Estimated by a model fitted to DFT

LiTaO3 (space group R3c), diffusing Mn interstitials in the +3 charge state, rhombohedral / estimated HSE06 / migration energy 1.8 eV
SiC, +2 state of Sr on the C site paired with a C vacancy, 3C / surrogate r2SCAN / migration barrier 4.63 eV